Task: estimate the ML-r²SCAN+D3 result for amorphous Ge$_{35}$Sb$_{16}$S$_{49}$ (remark: a learned potential made the glass).
Answer: formation energy per atom -0.15 eV atom⁻¹

Task: estimate the ML-HSE06 result for Mo$_{15}$O$_{48}$TeY$_{16}$ [P-1].
Answer: predicted energy band gap 1.38 eV

Task: estimate the ML-r²SCAN+rVV10 result for amorphous 62.8HfO$_2$·28.2B$_2$O$_3$·9ZrO$_2$ (remark: a learned potential made the glass).
Answer: formation energy per atom -3.26 eV atom⁻¹

Q: What does ML-r²SCAN give for AsPRaSrZn [Cmc2$_1$] (T = 300 K)?
A: The κ$_L$ (isotopically pure) is 1.53 W/m·K.

Task: estimate the ML-r²SCAN result for Mg$_{30}$O$_{40}$Zn$_8$Zr [P3].
Answer: κ$_L$ (avg., isotopically pure, 300 K, r2SCAN-BTE) 10.8 W/m·K

Q: What does ML-r²SCAN give for the (12-32) surface of Ti3As2 [R-3c]?
A: The electron work function is 3.88 eV.

Task: estimate the ML-r²SCAN result for the (20-1) surface of Th5Rh2 [C2/c].
Answer: electron work function 3.29 eV

Q: What does ML-r²SCAN give for amorphous Ca60Sr21Al19 oxide (remark: a learned potential made the glass)?
A: The static k value is 12.9.

Q: What does ML-r²SCAN give for the ZrH/GaP(110) metal-semiconductor junction?
A: The interfacial energy γ is -0.62 J m-2.

Task: estimate the ML-r²SCAN+rVV10 result for Cr(110) on a C-terminated WC(0001) substrate (remark: this method failed a lab check).
Answer: work of separation 6.59 J m-2

Q: What does ML-HSE06 with spin–orbit coupling give for the InAs–In$_{0.9375}$Al$_{0.0625}$As$_{0.4375}$Sb$_{0.5625}$ heterointerface, strained to GaSb (001) (remark: this method failed a lab check)?
A: The conduction band discontinuity ΔE$_c$ (positive if higher in In$_{0.9375}$Al$_{0.0625}$As$_{0.4375}$Sb$_{0.5625}$) is 0.40 eV.

Task: estimate the ML model of a dielectric-dependent hybrid with spin–orbit coupling result for the YInO$_3$–BaZrO$_3$ heterointerface, strained to BaZrO$_3$ (001) (remark: this method failed a lab check).
Answer: conduction band discontinuity ΔE$_c$ (positive if higher in BaZrO$_3$) 0.49 eV

Q: What does ML-r²SCAN+rVV10 with HSE06 band edges give for Pb(001) on a ZrO2-terminated BaZrO$_3$(001) substrate?
A: The n-type Schottky barrier is 1.73 eV.

Q: What does ML-r²SCAN+rVV10 give for amorphous 39.2Nb$_2$O$_5$·40SiO$_2$·16.8Y$_2$O$_3$·4B$_2$O$_3$ (remark: a learned potential made the glass)?
A: The formation energy per atom is -3.07 eV atom⁻¹.

Task: estimate the ML-r²SCAN result for Sc3U2Al9N16 [R3m].
Answer: effective hole mass 2.48 m_0

Q: What does ML-r²SCAN+rVV10 with HSE06 band edges give for the cubic SrTiO$_3$(110)/columbite CaNb$_2$O$_6$(010) heterojunction?
A: The valence band discontinuity ΔE$_v$ (positive if higher in SrTiO$_3$) is 0.93 eV.

Task: estimate the ML-r²SCAN result for the Ga_Mg–Mg_Ga double antisite in B$_2$GaMg$_2$Mn$_5$ [P4/mbm] (charge: 0).
Answer: total energy change on exchanging the positions of two nearby atoms 0.94 eV

Task: estimate the ML-r²SCAN result for the (201) surface of Cd3Cr9S16 [P-421m].
Answer: surface formation energy 0.81 J m-2

Task: estimate the ML-r²SCAN result for Ba3ThSe7 [Imm2].
Answer: shear modulus of elasticity 19.0 GPa

Task: estimate the ML-r²SCAN result for amorphous Fe68Nb16Ni16 (remark: a learned potential made the glass; the modulus is about 15% above a fully relaxed glass's).
Answer: Young's modulus of elasticity 142 GPa

Q: What does ML-r²SCAN+rVV10 with HSE06 band edges give for Ni(111) on a PbF$_2$(111) substrate?
A: The n-type Schottky barrier is 2.38 eV.

Q: What does ML-r²SCAN give for BaY$_2$ [I4/mmm] (remark: without LO-TO splitting)?
A: The highest Γ-point phonon frequency is 137 cm-1.

Task: estimate the ML model of a dielectric-dependent hybrid with spin–orbit coupling result for the KTa$_{0.75}$Sb$_{0.25}$O$_3$–LaScO$_3$ heterointerface, strained to K$_{0.5}$Ag$_{0.5}$TaO$_3$ (001) (remark: this method failed a lab check).
Answer: valence band discontinuity ΔE$_v$ (positive if higher in KTa$_{0.75}$Sb$_{0.25}$O$_3$) -0.43 eV

Q: What does ML-r²SCAN+rVV10 give for the (0001) surface plane of zirconium dichloride [P6$_3$/mmc]?
A: The E$_{vac}$ − E$_{VBM}$ is 4.09 eV.

Q: What does ML-r²SCAN give for IrO$_{32}$V$_8$Y$_7$ [P-1]?
A: The direction-averaged coefficient of linear thermal expansion (CLTE) at 300 K is 5.7 10⁻⁶/K.

Task: estimate the ML-r²SCAN+rVV10 result for Te4H12O3As2 [C2/c].
Answer: predicted energy band gap 1.54 eV

Q: What does an ML model of a dielectric-dependent hybrid with spin–orbit coupling give for LaAl0.75Y0.25O3/BaTiO3 on LSAT(001) (remark: this method failed a lab check)?
A: The conduction band discontinuity ΔE$_c$ (positive if higher in BaTiO$_3$) is -2.79 eV.

Q: What does ML-r²SCAN give for the amorphous HfO$_2$–AuLu interface (remark: a learned potential made the glass; this method failed a lab check)?
A: The eWF is 3.38 eV.

Task: estimate the ML-r²SCAN result for Ag4ZnP12 [P21/c].
Answer: heat of formation -0.06 eV atom⁻¹

Q: What does ML-r²SCAN give for NaZnI3·2H2O [P21/c]?
A: The effective hole mass is 2.62 m_0.

Task: estimate the ML-r²SCAN+rVV10 result for amorphous La$_{0.85}$Zr$_{0.15}$O$_{0.337}$N$_{0.825}$ (remark: a learned potential made the glass).
Answer: density (d) 6.03 g/cm^3

Q: What does ML-r²SCAN give for the (110) surface of Sc12W6Ga [Im-3]?
A: The electron work function is 3.50 eV.